Machine-learning estimates, not calculations

hexagonal V₂AlC(0001) on cubic LaH₂(111) by ML-predicted r2SCAN+rVV10 → interface separation energy 2.27 J/m2
orthorhombic Ni₂Ge(001) on cubic YPt₃(111) by ML-predicted r2SCAN+rVV10 → interface separation energy 3.47 J/m2
tetragonal NbP(103) on orthorhombic SrCaSn(100) by ML-predicted r2SCAN+rVV10 (remark: this method failed a lab check: work of separation) → interface separation energy 1.32 J/m2
cubic Ag(111) on tetragonal GeO₂(101) by ML-predicted r2SCAN+rVV10 (remark: this method failed a lab check: work of separation) → interface separation energy 0.97 J/m2